Properties predicted by machine learning for real and hypothetical materials (not first-principles results).

[ML-r2SCAN+rVV10] Cu(111) on Zr-ended SrZrO3(010) (orthorhombic perovskite structure) (remark: this method failed a lab check): separation work = 1.14 J m-2
[ML-r2SCAN+rVV10] B-terminated zirconium diboride (0001) (aluminium diboride structure)–niobium(110) interface (remark: this method failed a lab check): separation work = 6.52 J m-2
[ML-r2SCAN+rVV10] Cu(111) on LiGaO2(100) (β-NaFeO2 structure) (remark: this method failed a lab check): separation work = 1.64 J m-2
[ML-r2SCAN+rVV10] zirconium silicate (100) (zircon structure)–ruthenium aluminide (110) interface (remark: this method failed a lab check): separation work = 1.09 J m-2
[ML-r2SCAN+rVV10] W(110) on Sr-ended SrMoO3(001) (cubic perovskite structure) (remark: this method failed a lab check): separation work = 1.46 J m-2
[ML-r2SCAN+rVV10] Sn-terminated strontium stannate (010) (orthorhombic perovskite structure)–zinc(0001) interface (remark: this method failed a lab check): separation work = 1.08 J m-2
[ML-r2SCAN+rVV10] Ti-terminated titanium tin carbide (0001) (211 MAX structure)–osmium(0001) interface (remark: this method failed a lab check): separation work = 5.93 J m-2
[ML-r2SCAN+rVV10] TaN-terminated ditantalum nitride (11−21) (ε-Fe2N structure)–ruthenium(0001) interface (remark: this method failed a lab check): separation work = 4.96 J m-2
[ML-r2SCAN+rVV10] vanadium carbide (110) (rock salt structure)–gold(001) interface (remark: this method failed a lab check): separation work = 2.74 J m-2
[ML-r2SCAN+rVV10] tungsten monoboride (110) (α-MoB structure)–molybdenum(110) interface (remark: this method failed a lab check): separation work = 4.79 J m-2
[ML-r2SCAN+rVV10] tantalum nitride (110) (rock salt structure)–iron(110) interface (remark: this method failed a lab check): separation work = 4.23 J m-2
[ML-r2SCAN+rVV10] Pt3Sn(111) on WO2(100) (tugarinovite structure) (remark: this method failed a lab check): separation work = 1.73 J m-2
[ML-r2SCAN+rVV10] Mo-terminated molybdenum monocarbide (0001) (tungsten carbide structure)–titanium(0001) interface (remark: this method failed a lab check): separation work = 5.11 J m-2
[ML-r2SCAN+rVV10] aluminum fluoride (10−10) (rhombohedral trifluoride structure)–cobalt(0001) interface (remark: this method failed a lab check): separation work = 0.26 J m-2
[ML-r2SCAN+rVV10] magnesium fluoride (100) (rutile structure)–calcium(111) interface (remark: this method failed a lab check): separation work = 0.63 J m-2
[ML-r2SCAN+rVV10] cobalt monosilicide (110) (FeSi structure)–cobalt aluminide (110) interface (remark: this method failed a lab check): separation work = 3.47 J m-2